Surrogate-model predictions

crystal; space group; system; method; result
β-Si3N4; -; Cd on the Si sublattice immediately neighbouring an interstitial Cr atom; estimated HSE06; complex binding energy with E_F at the conduction band's bottom -0.47 eV
monoclinic HfO2; P21/c; nearest-neighbor pair of interstitial lithium and a Se_O substitution; ML-predicted HSE06; binding energy associated with Se_O(+2) + Li_i(+1) → Se_O–Li_i(+3) -0.17 eV
quartz (silica); P3221; sodium interstitial complexed with the vanadium interstitial; estimated DFT-HSE06; binding energy Eb (Na_i[1+] + vanadium_i[1+] → (Na_i-vanadium_i)[2+], positive = bound) -0.92 eV
silicon; -; interstitial Co paired with a vacancy on the Si sublattice at nearest-neighbour distance; ML-predicted HSE06; neutral-state association energy 2.11 eV
hafnon, HfSiO4; -; complex of one S atom in place of a host O atom and Al substituting for Si at nearest-neighbour separation; surrogate HSE06; binding energy for E_F pinned at mid-gap 0.06 eV
alpha-Al2O3; R-3c; Zr_Al substitutional defect and Si occupying one O site on neighbouring sites; surrogate HSE06; binding energy of the pair in charge state +1 0.74 eV
monoclinic Ga2O3; -; Br on O's site next to Mn on Ga's site; ML-predicted HSE06; complex binding energy with E_F at the host's own trapped hole's level -0.75 eV
4H-SiC; -; Bi on Si's site next to Ti on C's site; ML-predicted HSE06; binding energy of the complex formed via Bi_Si(0) + Ti_C(0) → Bi_Si–Ti_C(0) 0.84 eV
rhombohedral LaAlO3; -; nearest-neighbour configuration of substitutional As on the La site and substitutional N on the O site; surrogate HSE06; charge-conserving binding energy for As_La(+2) + N_O(+3) → As_La–N_O(+5) 0.73 eV
diamond; -; first-neighbour pair formed by one Cl atom in an interstitial position and a single O interstitial; estimated HSE06; neutral binding energy 2.21 eV
h-BN; -; Zn on B's site next to interstitial Li; estimated HSE06; binding energy when E_F lies at mid-gap 1.86 eV
wurtzite GaN; -; La_Ga-V_Ga pair; surrogate HSE06; binding energy with the Fermi level at the valence band's top 1.75 eV
cubic Sc2O3; Ia-3; Zr_Sc-Co_i pair; ML-HSE06; binding energy (attraction positive) for Zr_Sc(+1) + Co_i(+1) → Zr_Sc–Co_i(+2) -0.17 eV
c-BAs; -; nearest-neighbour configuration of the Cl-on-As substitution and an interstitial Cu atom; ML-estimated HSE06; binding energy (positive if they attract) (Cl_As(0) + Cu_i(+1) → Cl_As–Cu_i(+1)) 0.83 eV
bixbyite Y2O3; -; Ca on Y's site next to Sr on Y's site; surrogate HSE06; binding energy for Ca_Y(0) + Sr_Y(0) → Ca_Y–Sr_Y(0) 0.67 eV
rutile SnO2; P42/mnm; Ni_Sn-Sb_Sn complex; ML-HSE06; binding energy (positive if they attract) (Ni_Sn(-1) + Sb_Sn(+1) → Ni_Sn–Sb_Sn(0)) 0.5 eV